Estimates, from a fitted model

ML-estimated thermal conductivity [W/(m K)]
CsEu0.77Dy0.23F4: 1.62
Pb0.4Ba0.6F2: 1.34
CoSb2S4: 1.38
K2As4O11: 3.73
Fe3Se: 3.66
La7CoB2W2O21: 1.66
CuGa2O4: 6.2
In2BaSiS6: 0.77
KCaF3: 4.44
Rb0.75Cs0.25ZnF3: 2.44
Rb0.8Cs0.2I: 1.04
Ti3Sb4Pt3: 3.95
MnTaTe3: 1.59
ZnSnP0.4As1.6 (I-42d): 2.88
SnMnP2: 9.5
Cu3NbS3.98Se0.02: 3.94
Y3MnAlSe7: 1.01
Bi4Ni3Zr3: 2.98
CeMo2O8: 2.26
ScTbS3: 1.50
Zr2PrCsO6: 2.61
Si0.9Sn0.1: 21.8
Zn4P2GeAs2: 2.68
Be0.09Ba0.91F2: 2.83
EuKO2: 4.19
Pr2Te2O (No. 166): 1.68
K9FeTe6: 1.00
ClMn: 2.65
V4SiTe4: 1.78
ZrBr3Cl0.1 (P63/mcm): 1.71
La2SeS2: 1.99
RhAlZr: 11.2